Properties predicted by machine learning for known or invented materials (not simulated directly).

ZrNCl monolayer on a NiTe2 electrode; ML-r2SCAN+rVV10 with HSE06 band edges (remark: this method failed a lab check); n-type Schottky barrier: 0.25 eV
SnO monolayer on a CoSi2(111) electrode; ML-r2SCAN+rVV10 with HSE06 band edges (remark: this method failed a lab check); n-type Schottky barrier: 1.58 eV
WSi2N4 monolayer on a VTe2 electrode; ML-r2SCAN+rVV10 with HSE06 band edges (remark: this method failed a lab check); n-type Schottky barrier: 1.78 eV
monolayer SnS2 on TiS2; ML-r2SCAN+rVV10 with HSE06 band edges (remark: this method failed a lab check); n-type Schottky barrier: 0.89 eV
WSSe monolayer (Se side down) on a Tl(0001) electrode; ML-r2SCAN+rVV10 with HSE06 band edges (remark: this method failed a lab check); n-type Schottky barrier: 0.53 eV
monolayer BiOI on VSe2; ML-r2SCAN+rVV10 with HSE06 band edges (remark: this method failed a lab check); n-type Schottky barrier: 0.38 eV
monolayer Bi2Se3 on As(01-12); ML-r2SCAN+rVV10 with HSE06 band edges (remark: this method failed a lab check); n-type Schottky barrier: -0.67 eV
InSe monolayer on a Ti(0001) electrode; ML-r2SCAN+rVV10 with HSE06 band edges (remark: this method failed a lab check); n-type Schottky barrier: 0.99 eV
h-BN monolayer on a NbSe2 electrode; ML-r2SCAN+rVV10 with HSE06 band edges (remark: this method failed a lab check); n-type Schottky barrier: 3.99 eV
HfS2 monolayer on an Ir(111) electrode; ML-r2SCAN+rVV10 with HSE06 band edges (remark: this method failed a lab check); n-type Schottky barrier: 0.58 eV
BiOCl monolayer on a Cr(110) electrode; ML-r2SCAN+rVV10 with HSE06 band edges (remark: this method failed a lab check); n-type Schottky barrier: -0.29 eV
monolayer SnO on Pd(110); ML-r2SCAN+rVV10 with HSE06 band edges (remark: this method failed a lab check); n-type Schottky barrier: 2.19 eV
PdS2 monolayer on a Sb(0001) electrode; ML-r2SCAN+rVV10 with HSE06 band edges (remark: this method failed a lab check); n-type Schottky barrier: 0.47 eV
monolayer WSi2N4 on HfN(100); ML-r2SCAN+rVV10 with HSE06 band edges (remark: this method failed a lab check); n-type Schottky barrier: -0.02 eV
BiOCl monolayer on a Zr(0001) electrode; ML-r2SCAN+rVV10 with HSE06 band edges (remark: this method failed a lab check); n-type Schottky barrier: 0.60 eV
PtTe2 monolayer on a Nb(110) electrode; ML-r2SCAN+rVV10 with HSE06 band edges (remark: this method failed a lab check); n-type Schottky barrier: 1.03 eV
WSe2 monolayer on a VS2 electrode; ML-r2SCAN+rVV10 with HSE06 band edges (remark: this method failed a lab check); n-type Schottky barrier: 1.75 eV
monolayer antimonene on Ti(10-10); ML-r2SCAN+rVV10 with HSE06 band edges (remark: this method failed a lab check); n-type Schottky barrier: 1.20 eV
PbI2 monolayer on a Ni(100) electrode; ML-r2SCAN+rVV10 with HSE06 band edges (remark: this method failed a lab check); n-type Schottky barrier: 1.00 eV
PtSe2 monolayer on a NiSn2(111) electrode; ML-r2SCAN+rVV10 with HSE06 band edges (remark: this method failed a lab check); n-type Schottky barrier: 0.74 eV
BiOBr monolayer on a TiC(100) electrode; ML-r2SCAN+rVV10 with HSE06 band edges (remark: this method failed a lab check); n-type Schottky barrier: -0.20 eV
monolayer PtS2 on Re(0001); ML-r2SCAN+rVV10 with HSE06 band edges (remark: this method failed a lab check); n-type Schottky barrier: 1.20 eV
GeS monolayer on a Pt(100) electrode; ML-r2SCAN+rVV10 with HSE06 band edges (remark: this method failed a lab check); n-type Schottky barrier: 0.97 eV
GaS monolayer on a Re(10-10) electrode; ML-r2SCAN+rVV10 with HSE06 band edges (remark: this method failed a lab check); n-type Schottky barrier: 0.89 eV
ZrS2 monolayer on a TaN(100) electrode; ML-r2SCAN+rVV10 with HSE06 band edges (remark: this method failed a lab check); n-type Schottky barrier: 0.36 eV
Bi2Te3 monolayer on a Mg(10-10) electrode; ML-r2SCAN+rVV10 with HSE06 band edges (remark: this method failed a lab check); n-type Schottky barrier: -0.89 eV
SnSe monolayer on a W(111) electrode; ML-r2SCAN+rVV10 with HSE06 band edges (remark: this method failed a lab check); n-type Schottky barrier: 0.72 eV
WSe2 monolayer on an Y(0001) electrode; ML-r2SCAN+rVV10 with HSE06 band edges (remark: this method failed a lab check); n-type Schottky barrier: 0.73 eV
monolayer MoTe2 on NbC(100); ML-r2SCAN+rVV10 with HSE06 band edges (remark: this method failed a lab check); n-type Schottky barrier: 0.25 eV
BiOBr monolayer on a Cr(110) electrode; ML-r2SCAN+rVV10 with HSE06 band edges (remark: this method failed a lab check); n-type Schottky barrier: -0.58 eV
SnS monolayer on an Ir(111) electrode; ML-r2SCAN+rVV10 with HSE06 band edges (remark: this method failed a lab check); n-type Schottky barrier: 0.96 eV
ZrS2 monolayer on a Td-MoTe2 electrode; ML-r2SCAN+rVV10 with HSE06 band edges (remark: this method failed a lab check); n-type Schottky barrier: 0.27 eV